Machine-learning estimates, not calculations

According to estimated HSE06, Va(Si)-mediated As(Si) diffusion in 3C-SiC in F4̄3m (charge state +3) has a migration barrier of 7.31 eV.
According to ML-predicted r²SCAN, Va(Hf)-mediated Be(Hf) diffusion in monoclinic HfO₂ in P2₁/c (charge state -6) has a migration barrier of 1.67 eV.
At the ML-predicted HSE06 level, a beryllium substitutional on zirconium adjacent to a beryllium substitutional on zirconium (BeZr–BeZr) in m-ZrO₂ (remark: shallow levels aren't counted) shows a (0/−1) level's depth below the conduction band minimum of 3.46 eV.